Surrogate-model predictions

- CuAu(101) (P4/mmm)/tungsten monoboride (112) (I4₁/amd) interface: surrogate r2SCAN+rVV10 work of separation per unit area 3.03 J m-2
- Ca₃SiO(001) (Pnma)/HgCdTe₂(100) (P-4m2) [zincblende (110)] interface: surrogate r2SCAN+rVV10 work of separation per unit area 1.39 J m-2
- P63/mmc Hf(10-11) on P-3m1 Tm2O2S(0001): surrogate r2SCAN+rVV10 (remark: this method failed a lab check: work of separation) work of separation per unit area 2.83 J m-2
- nickel nitride (0001) (P6₃22)/Sr₃GaN₃(0001) (P6₃/m) interface: surrogate r2SCAN+rVV10 (remark: this method failed a lab check: work of separation) work of separation per unit area 2.14 J m-2
- tin(100) (I4₁/amd)/HgCdO₂(11-1) (C2/m) interface: surrogate r2SCAN+rVV10 (remark: this method failed a lab check: work of separation) work of separation per unit area 0.96 J m-2
- Fm-3m LaTe(100) on I-42d CuPN2(101): surrogate r2SCAN+rVV10 (remark: this method failed a lab check: work of separation) work of separation per unit area 3.02 J m-2
- gold(100) (Fm-3m)/niobium disilicide (10-10) (P6₂22) interface: surrogate r2SCAN+rVV10 work of separation per unit area 2.82 J m-2
- TmIn₃(100) (Pm-3m)/tantalum disulfide (0001) (P6₃/mmc) interface: surrogate r2SCAN+rVV10 work of separation per unit area 1.69 J m-2
- interface between gold(111) and Ti-terminated Mn5Si3-structured pentatitanium trisilicide (10−11): surrogate r2SCAN+rVV10 (remark: this method has passed no lab check, and failed one on pairs that react) interface separation energy 3.2 J m-2
- yttrium dihydride (111) (Fm-3m)/titanium diboride (0001) (P6/mmm) interface: surrogate r2SCAN+rVV10 work of separation per unit area 3.18 J m-2
- Sr₃Ti₂O₇(001) (I4/mmm)/barium titanate (100) (P4mm) interface: surrogate r2SCAN+rVV10 work of separation per unit area 2.97 J m-2
- platinum(100) (Fm-3m)/rubidium selenide (110) (Fm-3m) interface: surrogate r2SCAN+rVV10 (remark: this method failed a lab check: work of separation) work of separation per unit area 1.39 J m-2
- Re(0001) on Ti-ended Ti2AlC(0001) (211 MAX structure): surrogate r2SCAN+rVV10 (remark: this method has passed no lab check, and failed one on pairs that react) interface separation energy 5.29 J m-2
- tantalum trisulfide (10-1) (P2₁/m)/thorium(IV) nitride (0001) (R-3m) interface: surrogate r2SCAN+rVV10 (remark: this method failed a lab check: work of separation) work of separation per unit area 0.61 J m-2
- SmRh(110) (Pm-3m)/niobium diantimonide (001) (C2/m) interface: surrogate r2SCAN+rVV10 work of separation per unit area 2.79 J m-2
- cesium(100) (Im-3m)/zinc orthostannate (001) (Imma) [spinel (100)] interface: surrogate r2SCAN+rVV10 (remark: this method failed a lab check: work of separation) work of separation per unit area 0.93 J m-2
- P4132 Nb3Al2C(100) on P42/mnm IrO2(110): surrogate r2SCAN+rVV10 work of separation per unit area 4.45 J m-2
- Ca(111) on Si2N2O(010) (sinoite structure): surrogate r2SCAN+rVV10 (remark: this method failed its lab check) interface separation energy 2.46 J m-2
- Ir₃Si(101) (I4/mcm)/Hf₃AlN(010) (Cmcm) interface: surrogate r2SCAN+rVV10 work of separation per unit area 5.73 J m-2
- Nb₅Te₄(110) (I4/m)/yttrium orthoaluminate (001) (Pnma) interface: surrogate r2SCAN+rVV10 (remark: this method failed a lab check: work of separation) work of separation per unit area 0.69 J m-2
- zirconium diselenide (0001) (P-3m1)/zinc oxide (0001)A (P6₃mc) interface: surrogate r2SCAN+rVV10 work of separation per unit area 1 J m-2
- silica(001) (P4₁2₁2)/red lead (100) (Pbam) interface: surrogate r2SCAN+rVV10 work of separation per unit area 1.83 J m-2
- vanadium diboride (10-12) (P6/mmm)/YCo₅(0001) (P6/mmm) interface: surrogate r2SCAN+rVV10 work of separation per unit area 4.49 J m-2
- Bi(0001) on PbF2(111) (fluorite structure): surrogate r2SCAN+rVV10 (remark: this method failed a lab check: a work of adhesion's change between two substrates) interface separation energy 0.29 J m-2